Machine-learning estimates, not calculations

monoclinic HfO2 [P21/c], interstitial Fe next to interstitial Na / surrogate HSE06 / binding energy for (Fe_{i}-Na_{i}) (q = 0) from Fe_{i} (q = -1) + Na_{i} (q = +1) (positive = bound) 0.49 eV
wurtzite AlN [P6_3mc, #186], pair made of Mn at an interstitial site and B on the Al site / ML-HSE06 / binding energy for Fermi level in the middle of the gap (positive = bound) 1.35 eV
hexagonal GaN, pair made of Zr on the Ga site and Sc on the Ga site / estimated HSE06 / binding energy for (Sc_{Ga}-Zr_{Ga}) (q = +1) from Sc_{Ga} (q = 0) + Zr_{Ga} (q = +1) (positive = bound) 0.09 eV
cubic CaF2, pair made of Se on the F site and Ge on the Ca site / ML-predicted HSE06 (remark: shallow levels aren't counted) / (3+/4+) thermodynamic transition level above the valence band edge 1.38 eV
ZB AsGa, pair made of Zn on the Ga site and P on the Ga site / ML-estimated HSE06 / binding energy for neutral defects (positive = bound) 1.25 eV
Y2O3 [Ia-3], Ti migration by the interstitial mechanism, bixbyite, charge 0 / estimated HSE06 / migration barrier 1.66 eV
zinc-blende SZn [F-43m, #216], As–vacancy pair moving on the S sublattice, q=-1 / ML-predicted r²SCAN / migration barrier 2.68 eV
corundum Al2O3 [R-3c, #167], interstitial N (N_{i}) diffusion, q=-1 / ML-r²SCAN / migration barrier 1.8 eV
3C-SiC [F-43m], Sc on C's site next to interstitial Li / ML-estimated HSE06 / binding energy for neutral defects (positive = bound) 1.89 eV
rock-salt MgO, pair made of Zr on the Mg site and Zr on the Mg site / estimated HSE06 (remark: shallow levels aren't counted) / (0/+) thermodynamic transition level above the valence band edge 5.51 eV
rutile SnO2 [P42/mnm], As on Sn's site next to Nb on Sn's site / ML-HSE06 / binding energy for neutral defects (positive = bound) 0.97 eV
TiO2 [I41/amd], Pt migration by the interstitial mechanism, anatase, charge 0 / estimated r²SCAN / migration barrier 1.24 eV
monoclinic Ga2O3, pair made of C at an interstitial site and Ge on the Ga site / estimated HSE06 / binding energy for neutral defects (positive = bound) 0.16 eV
2H-S2W, pair made of Zn on the W site and Ta on the W site / ML-estimated HSE06 / binding energy for (Ta_{W}-Zn_{W}) (q = -3) from Ta_{W} (q = -1) + Zn_{W} (q = -2) (positive = bound) -1.04 eV
α-quartz SiO2 [P3221], Na on Si's site next to Sc on Si's site / ML-predicted HSE06 / binding energy for Fermi level in the middle of the gap (positive = bound) -0.07 eV
h-BN, pair made of vanadium at an interstitial site and C at an interstitial site / surrogate HSE06 (remark: shallow levels aren't counted) / (0/+) thermodynamic transition level above the valence band edge 3.07 eV
C [Fd-3m], Be migration by the interstitial mechanism, diamond-cubic, charge +2 / ML-estimated r²SCAN / migration barrier 1.12 eV
romarchite (OSn), pair made of an O vacancy and Lu on the Sn site / ML-HSE06 (remark: shallow levels aren't counted) / (−/+) thermodynamic transition level above the valence band edge 0.55 eV
monoclinic HfO4Zr [Pc, #7], pair made of Ta on the Zr site and Ta on the Hf site, ordered alloy / ML-HSE06 / binding energy for (Ta_{Hf}-Ta_{Zr}) (q = +1) from Ta_{Hf} (q = 0) + Ta_{Zr} (q = +1) (positive = bound) 0.23 eV
bixbyite In2O3 [Ia-3, #206], interstitial N (N_{i}) diffusion, q=+1 / ML-estimated HSE06 / migration barrier 2.01 eV
zinc-blende CdTe [F-43m, #216], Sn–vacancy pair moving on the Cd sublattice, q=-2 / estimated r²SCAN / migration barrier 1.36 eV
monoclinic ZrO2 [P21/c], In on Zr's site next to interstitial Cl / ML-predicted HSE06 (remark: shallow levels aren't counted) / (0/+) thermodynamic transition level below the conduction band edge 4.27 eV
zinc-blende InP [F-43m, #216], pair made of vanadium at an interstitial site and Sc on the In site / ML-HSE06 / binding energy for neutral defects (positive = bound) 0.24 eV
Si-I, pair made of N at an interstitial site and Co at an interstitial site / ML-estimated HSE06 / binding energy for (Co_{i}-N_{i}) (q = +1) from Co_{i} (q = +1) + N_{i} (q = 0) (positive = bound) 0.89 eV